a-Sr₀.₃₉Y₀.₃₁Co₀.₃ | ML-r2SCAN meta-GGA (remark: a learned potential made the glass) | ΔE_form: 0.10 eV atom⁻¹
glassy boron niobium gallium oxynitride (B₀.₄₂Nb₀.₃₂Ga₀.₂₆O₁.₄₆₃N₀.₂₃₈) | ML-r2SCAN+rVV10 (remark: a learned potential made the glass) | ΔE_form: -2.27 eV atom⁻¹
glassy Se₀.₈₆P₀.₁₁As₀.₀₃ | ML-r2SCAN+rVV10 (remark: a learned potential made the glass) | ΔE_form: 0.07 eV atom⁻¹
amorphous Ge42Ag29Te22Se7 | ML-r2SCAN+rVV10 (remark: a learned potential made the glass) | ΔE_form: 0.09 eV atom⁻¹
glassy Ti₀.₆₇Zn₀.₃₃O₁.₆₇ | ML-r2SCAN+rVV10 (remark: a learned potential made the glass) | ΔE_form: -2.88 eV atom⁻¹
amorphous Sr75Sc25 oxide | ML-r2SCAN+rVV10 (remark: a learned potential made the glass) | ΔE_form: -3.18 eV atom⁻¹
amorphous Al53Sr28La19 oxide | ML-r2SCAN+rVV10 (remark: a learned potential made the glass) | ΔE_form: -3.35 eV atom⁻¹
amorphous C50H33Si9O8 at 2.259 g/cm³ | ML-r2SCAN+rVV10 (remark: a learned potential made the glass) | ΔE_form: -0.14 eV atom⁻¹
glassy Si₀.₉₂B₀.₀₅Al₀.₀₃Ox | ML-r2SCAN+rVV10 (remark: a learned potential made the glass) | ΔE_form: -2.96 eV atom⁻¹
glassy Bi₀.₅₅Ti₀.₂₈Nb₀.₁₇O₁.₈₁ | ML-r2SCAN+rVV10 (remark: a learned potential made the glass) | ΔE_form: -2.26 eV atom⁻¹
glassy Sc₀.₅₁La₀.₃₁Al₀.₁₈Ox | ML-r2SCAN+rVV10 (remark: a learned potential made the glass) | ΔE_form: -3.68 eV atom⁻¹
glassy Zr₀.₃Sc₀.₂₉Hf₀.₂₄Ti₀.₁₇O₁.₈₆ | ML-r2SCAN+rVV10 (remark: a learned potential made the glass) | ΔE_form: -3.66 eV atom⁻¹
glassy In₀.₄₄Sn₀.₃₇Zr₀.₁₉O₁.₇₈ | ML-r2SCAN+rVV10 (remark: a learned potential made the glass) | ΔE_form: -2.15 eV atom⁻¹
amorphous W63Zr20B17 | ML-r2SCAN meta-GGA (remark: a learned potential made the glass) | ΔE_form: 0.16 eV atom⁻¹
amorphous As49Ag6Se45 | ML-r2SCAN+rVV10 (remark: a learned potential made the glass) | ΔE_form: 0.02 eV atom⁻¹
glassy In₀.₅₇Mg₀.₂₈Al₀.₁₅O₁.₃₆ | ML-r2SCAN+rVV10 (remark: a learned potential made the glass) | ΔE_form: -2.26 eV atom⁻¹
non-crystalline Si₅₃C₃₃H₁₄ (2.428 g/cm3) | ML-r2SCAN+rVV10 (remark: a learned potential made the glass) | ΔE_form: 0.18 eV atom⁻¹
a-Zr₀.₆₇Nb₀.₃Ni₀.₀₃ | ML-r2SCAN meta-GGA (remark: a learned potential made the glass) | ΔE_form: 0.14 eV atom⁻¹
amorphous Fe66B28Ti6 | ML-r2SCAN meta-GGA (remark: a learned potential made the glass) | ΔE_form: -0.05 eV atom⁻¹
amorphous W39Hf38Na23 oxide | ML-r2SCAN+rVV10 (remark: a learned potential made the glass) | ΔE_form: -2.81 eV atom⁻¹
amorphous Al45Si44Nb11 oxide | ML-r2SCAN+rVV10 (remark: a learned potential made the glass) | ΔE_form: -3.03 eV atom⁻¹
amorphous N54H20B14Sr12 at 2.367 g/cm³ | ML-r2SCAN+rVV10 (remark: a learned potential made the glass) | ΔE_form: -0.86 eV atom⁻¹
amorphous Si56C20Co21Ta3 at 2.071 g/cm³ | ML-r2SCAN+rVV10 (remark: a learned potential made the glass) | ΔE_form: 0.23 eV atom⁻¹
a-Ni₀.₆₅Zr₀.₂₈Zn₀.₀₇ | ML-r2SCAN meta-GGA (remark: a learned potential made the glass) | ΔE_form: -0.32 eV atom⁻¹